Estimated by a model fitted to DFT

La(001)–VSi2(0001) interface by estimated r²SCAN+rVV10 (remark: this method has passed no lab check, and failed one on pairs that react) => ideal work of separation (W_sep) 2.59 J m-2
BP(111)A/hexagonal GaN(0001)B interface by estimated r²SCAN+rVV10 => separation work 5.2 J m-2
LaMg(100)/Ni2In3(01-11) interface by estimated r²SCAN+rVV10 => separation work 2.28 J m-2
Si(110)/RbI(110) interface by estimated r²SCAN+rVV10 => separation work 0.41 J m-2
PtSb(10-10)/CuS2(110) interface by estimated r²SCAN+rVV10 => separation work 0.81 J m-2
TiTe2(0001)/WC(11-20) interface by estimated r²SCAN+rVV10 => separation work 1.2 J m-2
I4/mmm TiAl3(112) on I4/mmm Na2HgO2(001) by estimated r²SCAN+rVV10 (remark: this method failed a lab check: work of separation) => separation work 0.93 J m-2
P213 RuSi(100) on Pm-3m BaZrO3(100) by estimated r²SCAN+rVV10 => separation work 1.58 J m-2
Fm-3m NaF(100) on C2/m In2Si2O7(010) by estimated r²SCAN+rVV10 => separation work 0.92 J m-2
Ru(10-10)/ScGe(010) interface by estimated r²SCAN+rVV10 => separation work 3.67 J m-2
Be(0001)/SrN2O6(110) interface by estimated r²SCAN+rVV10 (remark: this method failed a lab check: work of separation) => separation work 1.29 J m-2
Sr(111)–HfSiO4(101) interface by estimated r²SCAN+rVV10 (remark: this method failed a lab check: a work of adhesion's change between two substrates) => ideal work of separation (W_sep) 1.41 J m-2
Au(111)/ZrTe5(010) interface by estimated r²SCAN+rVV10 => separation work 0.7 J m-2
FeCo(110)/tetragonal BaTiO3(100) interface by estimated r²SCAN+rVV10 (remark: this method failed a lab check: work of separation) => separation work 1.75 J m-2
P63/mmc Re(10-10) on Cmmm Ta5B6(111) by estimated r²SCAN+rVV10 => separation work 4.91 J m-2
Mg(10-10)/Hf2Si(101) interface by estimated r²SCAN+rVV10 => separation work 2.06 J m-2
NbP(001)/MnF2(110) interface by estimated r²SCAN+rVV10 (remark: this method failed a lab check: work of separation) => separation work 2.04 J m-2
HfN(100)/BaSnF6(11-20) interface by estimated r²SCAN+rVV10 (remark: this method failed a lab check: work of separation) => separation work 2.81 J m-2
TiGa3(001)/Sr2TiO4(001) interface by estimated r²SCAN+rVV10 (remark: this method failed a lab check: work of separation) => separation work 2.09 J m-2
Pd3Sn(100)/YbIn(100) interface by estimated r²SCAN+rVV10 => separation work 3.46 J m-2
HfMo2(111)/AcCl3(10-10) interface by estimated r²SCAN+rVV10 (remark: this method failed a lab check: work of separation) => separation work 0.96 J m-2
Fm-3m DyH2(110) on Pnma Cr3C(010) by estimated r²SCAN+rVV10 => separation work 2.91 J m-2
Pd(100)/LiRhO2(10-14) interface by estimated r²SCAN+rVV10 (remark: this method failed a lab check: work of separation) => separation work 1.89 J m-2
P42/mnm IrO2(110) on Fm-3m Ac(100) by estimated r²SCAN+rVV10 => separation work 4.41 J m-2